Surrogate-model predictions

According to ML-predicted DFT-HSE06, a pair made of a substitutional Sb atom and vanadium at an interstitial site in Si (remark: shallow levels aren't counted) has a transition level above valence band (+1/0) of 0.95 eV.

At the ML-predicted DFT-HSE06 level, the N_{O}–Mnᵢ center in monoclinic ZrO₂ [P2₁/c] (remark: shallow levels aren't counted) shows a transition level above valence band (+1/0) of 3.06 eV.